Estimates, from a fitted model

For each compound: ML-estimated formation enthalpy [eV/atom]; ML-estimated thermal conductivity [W m⁻¹ K⁻¹]; ML-estimated highest optical phonon frequency [cm⁻¹]; ML-estimated bulk modulus [GPa]; ML-estimated Debye temperature [K]
Dy0.25Tb0.75FeO3 | -2.85, 3.6, 670, 180, 486
FeBrO | -1.25, 6.9, 611, 32.6, 234
CsTl4Se3 | -0.55, 0.38, 162, 18.9, 104
Ti₂NO | -2.27, 30, 555, 246, 685
YIO | -3.02, 3.5, 524, 37.8, 223
Ba₅Sb₃Se₁₂F | -1.38, 0.59, 305, 30.7, 182
PrErSn2O7 | -2.89, 2.4, 743, 188, 479
iridium selenide Ir₂Se₃ | -0.37, 6.8, 262, 133, 281
RbLi3MnSb2 | -0.59, 2.0, 347, 22.8, 216
Y2Mn2SnS7 | -1.47, 1.4, 359, 62, 294
Ag3WN3 | 0.17, 1.3, 859, 78, 178
Eu₄Si₃O₁₀ | -3.38, 3.4, 890, 96, 399
Li3CrNO3 | -1.88, 3.5, 1000, 59, 545
Pb2CoMoO6 | -1.59, 1.5, 805, 89, 265
Ba6Be9Al4Sb6As8 | -0.66, 2.7, 518, 53, 295
GeHO₂ | -1.45, 4.5, 2273, 35.9, 345
O7Ag5 (space group P21/c) | 0.02, 7.8, 595, 83, 296
Ba₃Li₂Cl₂F₆ | -3.61, 1.7, 401, 54, 312
Br6Na2Re | -1.06, 0.73, 252, 16.1, 133
Cs₂LaB₃Br₂O₁₂ | -1.82, 1.2, 1192, 29.4, 263
MgMoH6O7 | -1.55, 1.7, 2946, 32.6, 377
cesium zinc sulfide Cs₆ZnS₄ | -1.29, 0.59, 278, 18.0, 135
BiO₀.₅₃Se₀.₄₇I | -0.70, 0.68, 438, 30.6, 132
chromium iron oxide CrFeO₄ | -1.72, 5.3, 907, 70, 472
cesium tungsten selenide Cs₂WSe₄ | -0.95, 0.74, 323, 12.1, 109
Cs2CuBr2.35Cl1.65 (space group I4/mmm) | -1.56, 0.70, 292, 14.9, 120
scandium bismuth aluminum oxide Sc₂.₂₅Bi₀.₇₅AlO₆ | -3.20, 2.6, 796, 150, 502
As₂Pb₂S₇ | -0.25, 1.0, 446, 26.5, 184
Ag3SbS4 | -0.17, 0.49, 359, 41.0, 180
Se4Sb3 | -0.25, 0.9, 218, 29.8, 176
CsAlH₂CO₅ | -2.05, 1.4, 3036, 33.3, 336
europium lutetium sulfide EuLu₂S₄ | -2.35, 1.6, 316, 73, 258